# Output of a DFT surrogate for possibly hypothetical materials (not first-principles results)

Crystal; Symmetry; Functional; Predicted E_g [eV]
monoclinic Mg2InCl5; P2_1/c, monoclinic; ML-hybrid DFT (HSE06); 4.38
cubic EuCrAmGeO6; F-43m, cubic; ML-hybrid DFT (HSE06); 0.26
monoclinic Co2V2O7; C2/c, monoclinic; ML-hybrid DFT (HSE06); 3.16
triclinic InI(SbO3)2; P-1, triclinic; ML-hybrid DFT (HSE06); 2.03
trigonal SrCd2(PO4)2; P-3, trigonal; ML-hybrid DFT (HSE06); 4.90
rhombohedral CaMgSeS; R3m, rhombohedral; ML-HSE06+D3; 3.31
rhombohedral RbPaBi2Se4S2; R3, rhombohedral; ML-hybrid DFT (HSE06); 2.00
triclinic CaAgMgO3; P-1, triclinic; ML-hybrid DFT (HSE06); 1.24
monoclinic Sr2V3O9; Cc, monoclinic; ML-hybrid DFT (HSE06); 3.02
orthorhombic Na3TaS4; Fdd2, orthorhombic; ML-hybrid DFT (HSE06); 3.59
tetragonal Zn5TeS4; I-4, tetragonal; ML-G0W0 with spin-orbit coupling; 3.10
Pd(NH2)Br; Pmma; ML-hybrid DFT (HSE06); 2.11
HgAl2Se2; R-3m; ML-evGW0; 2.52
Ta2Co2InSb; P-4m2; ML-hybrid DFT (HSE06); 1.25
trigonal Cd7Zn2As2Te6; P-3m1, trigonal; ML-DD-r²SCANH with spin-orbit coupling; 0.87
orthorhombic NaLiY2F8; Cmcm, orthorhombic; ML-hybrid DFT (HSE06); 9.40
YTi7Sn8O28; C2; ML-hybrid DFT (HSE06); 1.65
orthorhombic BiAuSc2O6; Ibca, orthorhombic; ML-G0W0 with spin-orbit coupling; 2.58
monoclinic Ga2Fe6NiO11; P2_1, monoclinic; ML-hybrid DFT (HSE06); 1.60
monoclinic K4CaP6O18; C2/c, monoclinic; ML-hybrid DFT (HSE06); 7.17
rhombohedral SrGa2SeS3; R3, rhombohedral; ML-hybrid DFT (HSE06); 3.56
La2HfO4; Cm; ML-G0W0 with spin-orbit coupling; 1.06
rhombohedral CaZnO2; R-3m, rhombohedral; ML-HSEsol; 4.30
tetragonal Pb15AuS32; I4, tetragonal; ML-HSEsol; 0.21